Surrogate-model predictions for known or invented materials.

monoclinic BaY₄Si₅O₁₇ (P2₁/m, No. 11), Zr_Y
functional: ML-r²SCAN with HSE06 band edges
remark: further charges may be stable
transition level above valence band (+1/0): 5.37 eV

K2NaSb (F-43m), S on Sb's site
functional: ML-DD-RSH-CAM
remark: further charges may be stable
transition level above valence band (+1/0): 1.74 eV